Neural-network predictions for possibly hypothetical materials (not simulated directly):

ML-r2SCAN meta-GGA gives O12 V4 Zr1 (space group I41/acd) a CBM effective mass of 1.92 m₀.

ML-r2SCAN+U predicts that Ba4 Co3 O12 Y1 (space group Cm) has a CBM effective mass of 14.0 m₀.

ML-r2SCAN meta-GGA predicts that Cs2 Hf1 O12 Te3 (space group R-3m) has a CBM effective mass of 0.45 m₀.

ML-r2SCAN meta-GGA gives Ca7 In2 O10 (space group P-1) a CBM effective mass of 0.44 m₀.

ML-r2SCAN+rVV10 gives C14H20CoN10O8 (space group Cmcm) a CBM effective mass of 17.5 m₀.

ML-r2SCAN meta-GGA predicts that B2 Ca1 Mg1 O5 (space group P21/c) has a CBM effective mass of 0.55 m₀.

ML-r2SCAN+rVV10 gives C14H16N2O (space group P-1) a CBM effective mass of 5.6 m₀.

ML-r2SCAN+U gives Ag2 F6 Mg1 Ni1 (space group P-1) a CBM effective mass of 0.53 m₀.

ML-r2SCAN+rVV10 predicts that Br2 F1 H1 Ra2 (space group P-4m2) has a CBM effective mass of 0.53 m₀.

ML-r2SCAN+rVV10 gives C8H18N3S3V (space group P1) a CBM effective mass of 17.4 m₀.

ML-r2SCAN+U predicts that MnAu2F8 (space group P2/c) has a CBM effective mass of 2.76 m₀.

ML-r2SCAN meta-GGA predicts that Be1 Cs1 H4 Na1 (space group P2) has a CBM effective mass of 0.80 m₀.

ML-r2SCAN meta-GGA predicts that Cu1 F5 In1 (space group Immm) has a CBM effective mass of 8.1 m₀.

ML-r2SCAN meta-GGA gives Ge1 La1 O6 Rh1 (space group P-31c) a CBM effective mass of 8.9 m₀.

ML-r2SCAN+rVV10 predicts that Ba1 Ca1 S2 (space group P63/mmc) has a CBM effective mass of 0.50 m₀.

ML-r2SCAN+rVV10 predicts that F1 In1 O1 (space group C2) has a CBM effective mass of 0.29 m₀.

ML-r2SCAN+rVV10 predicts that K3 Np1 Sc3 Se8 (space group R-3m) has a CBM effective mass of 4.2 m₀.

ML-r2SCAN+rVV10 predicts that RaTiO3 (space group P-6m2) has a CBM effective mass of 1.32 m₀.

ML-r2SCAN meta-GGA gives Al1 Cs3 P2 (space group Ibam) a CBM effective mass of 0.34 m₀.

ML-r2SCAN meta-GGA predicts that Ag1 Ga1 Ge2 O6 (space group C2/c) has a CBM effective mass of 0.37 m₀.

ML-r2SCAN meta-GGA gives MgZn2As2 (space group P-3m1) a CBM effective mass of 0.199 m₀.

ML-r2SCAN meta-GGA gives Ba2 Np1 O6 Pu1 (space group R-3c) a CBM effective mass of 8.4 m₀.

ML-r2SCAN+rVV10 gives La2 Se4 Sr1 (space group I-42d) a CBM effective mass of 0.74 m₀.

ML-r2SCAN+rVV10 predicts that Cs14Rb7Ta3Br28 (space group P-3m1) has a CBM effective mass of 5.8 m₀.